About these data: all values are estimated by a machine-learned model of the named method and are neither calculated nor measured. Some random noise has been added.

The ML-estimated r2SCAN data give the energy of segregation (dopant at the optimal interface site minus dopant in the semiconductor) for the S_i defect at the boundary between Si(001) and a film of Bi (remark: an idealized interface) as -3.1 eV.
When one Zn atom in place of a host Si atom where YRh meets Si(001) (remark: an idealized interface) is treated with ML-estimated r2SCAN, the solute segregation energy (energy with the dopant at its preferred interface site less that with it in the semiconductor) is -2.00 eV.
If you need the dopant segregation energy for an interstitial Pd atom at the plane of contact between BaGe (relaxed from COD 2311050) and Si(111) (remark: an idealized interface), ML-estimated r2SCAN gives -1.75 eV.
The entry for an interstitial Fe atom placed at the amorphous Al0.5Ca0.5O0.91N0.23-on-Si3Ge(001) interface (remark: an idealized interface; a learned potential made the glass) records the ML-estimated r2SCAN segregation energy per atom (most stable interface position minus a position inside the semiconductor) as -0.51 eV.
What does ML-estimated r2SCAN give for the energy of segregation (dopant at the optimal interface site minus dopant in the semiconductor) of one Al atom in an interstitial position placed at the PdSi (MnP type)-on-Ge(111) interface (remark: an idealized interface)? -3.5 eV.
If you need the bulk-to-interface segregation energy for a substitutional Sn atom at the Si(110) face beneath a layer of PdSn3 (remark: an idealized interface), ML-estimated r2SCAN gives about -0.8 eV.
Checked the ML-estimated r2SCAN interface segregation energy (lowest-energy interface site minus semiconductor bulk site) for the Ge_Si substitutional defect in the interfacial region of ScAs/Si(001) (remark: an idealized interface) and got about -0.53 eV.
